According to ML-r²SCAN with hybrid band edges, the ML MoS2/amorphous Be0.6P0.4O1.6 interface (remark: a learned potential made the glass; this method failed a lab check) has a CBM of Be0.6P0.4O1.6 relative to MoS2 of 3.41 eV.

At the ML-r²SCAN+rVV10 level, monoclinic At1 Cl1 (P2_1/c, #14) shows a conduction-band effective mass of 1.24 mₑ.

At the ML-r²SCAN+U level, a neutral O vacancy in SrPtCuTiO6 (Pmma) (O-rich) shows a defect formation enthalpy ΔHf of 2.20 eV.

At the ML-r²SCAN+rVV10 level, Tc(10-10) (P6_3/mmc) on a Ga2AsP(001) (P-4m2) [zincblende (100)] substrate (remark: this method failed a lab check) shows an interface separation energy of 2.88 J/m2.

At the ML-PBE0 level, tetragonal O2 Sr1 (I4_1/acd, #142) shows an estimated band gap of 5.73 eV.

According to ML-DFT (r2SCAN), a Pt3Pb/AlAs(001) Schottky contact has an interface energy of -0.73 J/m2.

According to ML-hybrid DFT (HSE06), monoclinic Cl7 Fe3 Rb6 S7 (C2/m, #12) has an estimated band gap of 1.51 eV.

At the ML-DFT (r2SCAN) level, LiMgPO4 (Cmcm) shows a shear modulus of 70 GPa.